InRu4Zr in Cmcm
functional: ML-r2SCAN
width of hyperbolic range: 0.000 eV

BiLa6Te3Se in Pmmn
functional: ML-r2SCAN+rVV10
rms Fermi velocity: 3.70 ×10⁵ m/s

Ni2Tl6Sr3Fr4H36 in P212121
functional: ML-r2SCAN
electron density of states mass: 2.61 m_e

Pb3Ni3V4S8O6 in P-1, 300 K
functional: ML-r2SCAN
frequency below which heat is carried (50%): 37.9 cm-1

Pd4NbAu5 in P4/mmm
functional: ML-r2SCAN
plasmonic quality −ε1/ε2 at 633 nm: 0.49

HgLi2SiTe2Se2 in C2
functional: ML-r2SCAN+rVV10 and r2SCAN
largest longitudinal g: 82 mV m/N

CaIn2 in P63/mmc
functional: ML-r2SCAN
interband ε2 (2 eV): 48.1

Fe4C3 in C2/c, (11-1) surface
functional: ML-r2SCAN
tensile surface stress averaged over directions: 2.18 N/m

NbCrMnIr in F-43m
functional: ML-r2SCAN
sunlight absorbed by an opaque piece: 42.5 %

SrSi7P10 in P1
functional: ML-r2SCAN
refractive index: 3.18

PdBe26S27 in F-43m
functional: ML-r2SCAN
volume: 14.6 Å³ per atom

Zr16Co3Sm4 in P4/mmm
functional: ML-r2SCAN
longitudinal sound speed: 4.33 km/s